Properties predicted by machine learning for possibly hypothetical materials (not simulated directly).

Ta2B(101) (CuAl2 structure) covered by Mg(0001) was studied in ML-r²SCAN+rVV10 (remark: this method failed a lab check), where its work of separation W_sep equals 2.7 J/m^2.

Within ML-r²SCAN+rVV10, VSi2(0001) (C40 structure) covered by Fe(110) (remark: this method failed a lab check) is found to have a work of separation W_sep of 4.5 J/m^2.

Pd(001) on Ti-ended Ti2AlN(0001) (211 MAX structure) was studied in ML-r²SCAN+rVV10 (remark: this method failed a lab check), where its work of separation W_sep equals 5.9 J/m^2.

Within ML-r²SCAN+rVV10, ZrO2(001) (baddeleyite structure) covered by Cd(0001) (remark: this method failed a lab check) is found to have a work of separation W_sep of 0.6 J/m^2.

Al2SiO5(001) (andalusite structure) covered by Re(0001) was studied in ML-r²SCAN+rVV10 (remark: this method failed a lab check), where its work of separation W_sep equals 1.1 J/m^2.

Within ML-r²SCAN+rVV10, Ti-terminated TiB2(0001) (aluminium diboride structure) covered by Os(0001) (remark: this method failed a lab check) is found to have a work of separation W_sep of 6.3 J/m^2.

CaMoO4(112) (scheelite structure) covered by Au(111) was studied in ML-r²SCAN+rVV10 (remark: this method failed a lab check), where its work of separation W_sep equals 0.5 J/m^2.

LaAlO3(10−14) (rhombohedral perovskite structure) covered by CuAu(101) was studied in ML-r²SCAN+rVV10 (remark: this method failed a lab check), where its work of separation W_sep equals 1.0 J/m^2.